| compound | space group | method | result |
|---|---|---|---|
| triclinic Rb6Mg2(CO3)4(SO4) | P-1, #2 | ML-r2SCAN meta-GGA | bulk over shear modulus 2.18 |
| monoclinic LiPuIF4 | C2/m, #12 | ML-r2SCAN shifted to the HSE06 gap | estimated onset above band gap 0.110 eV |